Machine-learning estimates, not calculations

Within surrogate r²SCAN+rVV10, Os(10-10) deposited on TiSb2(101) is found to have a work of separation of 3.48 J/m². the MoB(112)–In(101) interface was studied in surrogate r²SCAN+rVV10 (remark: this method has passed no lab check, and failed one on pairs that react), where its work of separation equals 2.05 J/m². RbN3(001) deposited on SrTiO3(100) was studied in surrogate r²SCAN+rVV10, where its work of separation equals 0.6 J/m². Within surrogate r²SCAN+rVV10, LaOCl(001) deposited on MgMoN2(10-12) is found to have a work of separation of 0.81 J/m². Within surrogate r²SCAN+rVV10, CuCrO2(11-20) deposited on Ag2O3(110) is found to have a work of separation of 2.06 J/m². RbLuS2(0001) deposited on Si(111) was studied in surrogate r²SCAN+rVV10, where its work of separation equals 0.45 J/m². the PdSi(011)–Li(110) interface was studied in surrogate r²SCAN+rVV10 (remark: this method has passed no lab check, and failed one on pairs that react), where its work of separation equals 2.32 J/m². Ti2InN(10-10) deposited on HfH2(112) was studied in surrogate r²SCAN+rVV10, where its work of separation equals 1.23 J/m². Fm-3m Cu(110) on F-43m LiAlSi(110) was studied in surrogate r²SCAN+rVV10 (remark: this method failed a lab check: work of separation), where its work of separation equals 2.69 J/m². Ta(110) on PtCoO2(11−20) (delafossite structure) was studied in surrogate r²SCAN+rVV10 (remark: this method has passed no lab check, and failed one on pairs that react), where its work of separation equals 4.36 J/m². Within surrogate r²SCAN+rVV10, Co2MnSi(110) deposited on Si(100) (remark: this method failed a lab check: work of separation) is found to have a work of separation of 3.29 J/m². Within surrogate r²SCAN+rVV10, Pm-3m ScAl3(100) on P-1 HfZrO4(101) [baddeleyite (-101)] (remark: this method failed a lab check: work of separation) is found to have a work of separation of 1.5 J/m².